Estimated by a model fitted to DFT

1. I4/mmm Gd2BiO2(101) on Fm-3m Ag(100): surrogate r2SCAN+rVV10 interface separation energy 1.12 J/m2
2. Pnma PdSi(011) on Im-3m Fe(100): surrogate r2SCAN+rVV10 interface separation energy 3.76 J/m2
3. cubic ScPd₃(110) on L12 NbRh₃(110): surrogate r2SCAN+rVV10 interface separation energy 5.36 J/m2
4. hexagonal TiSe(101̄0) on monoclinic NbSe₃(001): surrogate r2SCAN+rVV10 interface separation energy 0.88 J/m2
5. CsCl-type TbZn(100) on cubic Ge(111): surrogate r2SCAN+rVV10 (remark: this method failed a lab check: work of separation) interface separation energy 2.6 J/m2
6. orthorhombic Pd₂B(110) on tetragonal MoO₂(101): surrogate r2SCAN+rVV10 interface separation energy 1.8 J/m2
7. Fm-3m ScSb(100) on C2/m Pt3Si(11-1): surrogate r2SCAN+rVV10 interface separation energy 2.17 J/m2
8. Au(001) on CaO(110) (rock salt structure): surrogate r2SCAN+rVV10 (remark: this method failed a lab check: a work of adhesion's change between two substrates) work of interfacial separation per unit area 1.31 J/m2
9. cubic GaN(100) on cubic GaSb(100): surrogate r2SCAN+rVV10 interface separation energy 3.02 J/m2
10. antifluorite Na₂O(110) on cubic SrS(100): surrogate r2SCAN+rVV10 interface separation energy 0.55 J/m2
11. Fm-3m ZrC(100) on Fm-3m Co2MnSn(100): surrogate r2SCAN+rVV10 interface separation energy 3.47 J/m2
12. P63/mcm Zr5Al3C(10-11) on I4/mmm ZrH2(112): surrogate r2SCAN+rVV10 interface separation energy 2.43 J/m2
13. Fm-3m HfC(100) on I-42d MgSiAs2(110): surrogate r2SCAN+rVV10 (remark: this method failed a lab check: work of separation) interface separation energy 1.4 J/m2
14. L12 CuAu₃(111) on C40 NbGe₂(0001): surrogate r2SCAN+rVV10 interface separation energy 2.55 J/m2
15. Ba(110) bonded to Mo-terminated A15-structured Mo₃Si(001): surrogate r2SCAN+rVV10 (remark: this method has passed no lab check, and failed one on pairs that react) work of interfacial separation per unit area 1.95 J/m2
16. tetragonal BaTiO₃(110) on tetragonal CuAlSe₂(110): surrogate r2SCAN+rVV10 interface separation energy 1.45 J/m2